# Machine-learning estimates for materials that may not exist

At the ML-r²SCAN level, Ga5Bi10I3Br2O20 in P-1 (at 300 K) shows a median heat-carrier MFP of 19.9 nm.
According to ML-r²SCAN, CaCr3Pt3S3O24 in P21/m (at 300 K) has a median heat-carrier MFP of 22.1 nm.
According to ML-r²SCAN, CaTcO3 in Pnma (at T = 300 K) has a median heat-carrier MFP of 38 nm.
According to ML-r²SCAN, Na2Mg8Zn7O16 in P2/m (at 300 K) has a median heat-carrier MFP of 35.5 nm.
According to ML-r²SCAN, Ba3Ca3Mn4O12 in I4/mmm (at T = 300 K) has a median heat-carrier MFP of 25.0 nm.
At the ML-r²SCAN+U level, Rb2NaMnI4 in P21/m (at T = 300 K) shows a median heat-carrier MFP of 8.0 nm.
According to ML-r²SCAN, Al4N2S3 in P2/m (at 300 K) has a median heat-carrier MFP of 62 nm.
At the ML-r²SCAN+U level, LiFeGeO4 in Pc (at 300 K) shows a median heat-carrier MFP of 56 nm.
According to ML-r²SCAN+rVV10, In2TeS2 in I41md (at T = 300 K) has a median heat-carrier MFP of 53 nm.
According to ML-r²SCAN+rVV10, WMo3Ni2Se6 in P-6m2 (at 300 K) has a median heat-carrier MFP of 70 nm.
At the ML-r²SCAN level, SrGeTe2 in Pmc21 (at 300 K) shows a median heat-carrier MFP of 10.8 nm.
At the ML-r²SCAN+U level, Rb2NaMnTlFeO6 in P-1 (at T = 300 K) shows a median heat-carrier MFP of 11.2 nm.
According to ML-r²SCAN, Ca2VO4Br in Pbcm (at 300 K) has a median heat-carrier MFP of 6.1 nm.
According to ML-r²SCAN+U, TeAs7Ru2Pb2O28 in I41md (at T = 300 K) has a median heat-carrier MFP of 13.1 nm.
According to ML-r²SCAN+rVV10, TlHoTe2 in R-3m (at 300 K) has a median heat-carrier MFP of 15.4 nm.
At the ML-r²SCAN+U level, CsMgF3 in P63/mmc (at T = 300 K) shows a median heat-carrier MFP of 12.5 nm.